Neither calculated nor measured, every value below is a machine-learned model's estimate of what the named method would find. Some random noise has been added.

Next is a complex of manganese at a site normally held by W and zirconium at a site normally held by W at nearest-neighbour separation in single-layer WS2, where surrogate hybrid DFT (HSE06) puts the pair binding energy (neutral charge states, negative if unbound) at 1.5 eV.
Surrogate hybrid DFT (HSE06) puts the pair binding energy (positive means attraction) for neutral defects for Au on Si's site next to In on Ge's site in zinc-blende SiGe (F-43m, an ordered alloy) at 0.6 eV.
For a film of Au(111) on Pt-terminated PtCoO2(0001) (delafossite type) with boron at 0.57 monolayer coverage at the interface (remark: not checked against measurements), the relaxed work of separation (impurity left on the energetically preferred surface) at the surrogate DFT (r2SCAN) level of theory is 2.00 J/m2.
Going by surrogate hybrid DFT (HSE06), the binding energy (> 0 is attractive) for neutral defects for the zirconium-hafnium pair (Zr_La–Hf_i) in rhombohedral perovskite LaAlO3 should be 3.9 eV.
The surrogate hybrid DFT (HSE06) result for the binding energy of the complex (neutral defects, positive means attraction) of the tantalum-antimony pair (Ta(Zn)–Sb(O)) in B4 ZnO is about 1.78 eV.
What does surrogate r²SCAN+rVV10 give for the interfacial work of separation (both surfaces relaxed, impurity retained by the one that binds it more strongly) of Cu(001) in contact with Pd2Si(11-21) (Fe2P type) across an interface containing a sheet density of 2.8e14 nitrogen atoms per cm² (remark: this method has passed no lab check, and failed one on pairs that react)? 2.4 J/m2.
